Surrogate-model predictions

When the Sc-on-Hf substitution immediately neighbouring one Cr atom in an interstitial position in monoclinic HfO2 (P21/c) is calculated with surrogate HSE06 (remark: shallow levels aren't counted), the ε(+2/+1) referenced to the valence band edge is 2.43 eV.

We ran ML-predicted HSE06 on Sr substituting for Sn beside Ga in place of one Sn atom in rutile SnO2 (remark: shallow levels aren't counted) and found that its +1/0 charge-state transition energy above the VBM is 0.5 eV.

We ran ML-estimated HSE06 on the Na interstitial as a nearest neighbour of an empty Al lattice site in wurtzite AlN (P63mc) (remark: shallow levels aren't counted) and found that its position of the +1/0 level above the VBM is 1.07 eV.

We ran ML-HSE06 on the Cl_S-Sn_Mo complex in 2H-MoS2 (P63/mmc) (remark: shallow levels aren't counted) and found that its location of ε(0/-1) above the valence band edge is 0.16 eV.

We ran estimated HSE06 on the Mo_W-Si_W pair in 2H-WSe2 (remark: shallow levels aren't counted) and found that its transition level above valence band (0/-1) is 0.42 eV.

We ran surrogate HSE06 on a single Ba atom replacing Si and a vacancy on the C sublattice side by side in 4H-SiC (remark: shallow levels aren't counted) and found that its -1/-2 level, VBM-referenced is 2.62 eV.

We ran ML-predicted DFT-HSE06 on a pair made of vanadium in an interstitial position and a substitutional fluorine dopant in Si (remark: shallow levels aren't counted) and found that its (+1/0) CTL above the VBM is 0.5 eV.

We ran ML-HSE06 on a complex of Si on the Ga site and an extra, interstitial C atom in wurtzite GaN (remark: shallow levels aren't counted) and found that its position of the +1/0 level above the VBM is 2.32 eV.

We ran ML-predicted HSE06 on a complex of one Be atom in place of a host Sn atom and K on the Sn sublattice at nearest-neighbour separation in litharge-type SnO (remark: shallow levels aren't counted) and found that its transition level above valence band (0/-1) is 0.17 eV.

When a vacancy on the Ga sublattice and Ag substituting for Ga on neighbouring sites in zinc-blende GaP is calculated with estimated HSE06 (remark: shallow levels aren't counted), the thermodynamic -1/-2 level above the valence band is 1 eV.

We ran ML-predicted HSE06 on the La-on-Hf substitution and Sb substituting for Zr on neighbouring sites in HfZrO4 (Pc) (an ordered alloy) (remark: shallow levels aren't counted) and found that its 0/-2 ionization level above the VBM is 4.06 eV.

We ran ML-estimated HSE06 on an extra, interstitial Mn atom beside a Fe_i interstitial in β-Si3N4 (remark: shallow levels aren't counted) and found that its -1/-2 charge-state transition energy above the VBM is 5.56 eV.

When Ag on Si's site next to Al on Si's site in α-quartz SiO2 (P3221) is calculated with ML-estimated HSE06 (remark: shallow levels aren't counted), the 0/-1 thermodynamic level (from VBM) is 1.72 eV.

When Ge substituting for Ga paired with a Ga_i interstitial in monoclinic Ga2O3 is calculated with ML-predicted HSE06 (remark: shallow levels aren't counted), the +2/0 thermodynamic level (from VBM) is 4 eV.

When the Be interstitial in the first coordination shell of Sr occupying one B site in h-BN (P63/mmc) is calculated with estimated HSE06 (remark: shallow levels aren't counted), the 0/-1 thermodynamic level (from VBM) is 4.41 eV.

When S on the O sublattice adjacent to an interstitial O atom in m-ZrO2 is calculated with surrogate HSE06 (remark: shallow levels aren't counted), the position of the +2/0 level above the VBM is 2.54 eV.

We ran surrogate HSE06 on the V_Zn defect next to one Ga atom in place of a host Zn atom in zinc-blende ZnSe (F-43m) (remark: shallow levels aren't counted) and found that its thermodynamic +1/0 level above the valence band is 0.32 eV.

We ran surrogate HSE06 on one Hf atom in place of a host Al atom as a nearest neighbour of an extra Cu atom between lattice sites in θ-Al2O3 (remark: shallow levels aren't counted) and found that its transition level for +3/+2 relative to the VBM is 1.51 eV.

When Ge on Ga's site next to interstitial H in zinc-blende GaAs is calculated with ML-predicted HSE06 (remark: shallow levels aren't counted), the position of the +2/0 level above the VBM is 0.37 eV.

We ran ML-HSE06 on Mn in place of one Zn atom next to Sn at a Zn site in crystalline InGaZnO4, with Ga and Zn ordered in rows (remark: shallow levels aren't counted) and found that its ε(+3/+2) above the valence band maximum is 0.57 eV.

When molybdenum at an yttrium site beside carbon replacing an yttrium atom in cubic Y2O3 (Ia-3) is calculated with ML-predicted HSE06 (remark: shallow levels aren't counted), the -4/-5 ionization level above the VBM is 5.65 eV.

We ran ML-estimated HSE06 on a nearest-neighbor pair of Ga in place of one Mg atom and C at an O site in MgO (Fm-3m) (remark: shallow levels aren't counted) and found that its transition level above valence band (0/-1) is 3.73 eV.

When Re in place of one Ca atom paired with a Si atom occupying a Ca site in α-CaF2 is calculated with ML-predicted HSE06 (remark: shallow levels aren't counted), the transition level above valence band (+1/0) is 6.55 eV.

We ran estimated HSE06 on the first-neighbour pair formed by Si substituting for O and one Cd atom in place of a host Ti atom in tetragonal SrTiO3 (I4/mcm) (remark: shallow levels aren't counted) and found that its ε(+4/+2) − E_V is 1.8 eV.

We ran estimated HSE06 on a complex of Ca in place of one Zn atom and a Co interstitial in zinc-blende ZnS (remark: shallow levels aren't counted) and found that its ε(+1/0) − E_V is 3.09 eV.

When Cd on In's site next to interstitial Co in cubic InP (F-43m) is calculated with estimated HSE06 (remark: shallow levels aren't counted), the energy of the +1/0 transition above the valence band top is 0.61 eV.

We ran estimated HSE06 on one Co atom in an interstitial position directly beside Lu occupying one Al site in rhombohedral perovskite LaAlO3 (remark: shallow levels aren't counted) and found that its ε(0/-1) above the valence band maximum is 5.01 eV.

When the P_S substitutional defect adjacent to the O interstitial in 2H-WS2 is calculated with ML-predicted HSE06 (remark: shallow levels aren't counted), the 0/-1 level, VBM-referenced is 0.4 eV.

We ran ML-predicted HSE06 on the nearest-neighbour pair of the Y_Si substitutional defect and an extra Cu atom between lattice sites in zinc-blende SiGe (F-43m) (an ordered alloy) (remark: shallow levels aren't counted) and found that its ε(+1/0) above the valence band maximum is 0.01 eV.